Estimated by a model fitted to DFT

[ML-r2SCAN+rVV10] ZnCN₂(110) on top of CaMoO₄(101): work of separation = 1 J/m²
[ML-r2SCAN+rVV10] KH(110) on top of BaSrTi₂O₆(100) [perovskite (110)]: work of separation = 0.8 J/m²
[ML-r2SCAN+rVV10] Nb₃Si(100) on top of Na(110): work of separation = 1.2 J/m²
[ML-r2SCAN+rVV10] TiN(001) on KCl(110) (rock salt structure) (remark: this method failed a lab check: a work of adhesion's change between two substrates): work of separation = 0.4 J/m²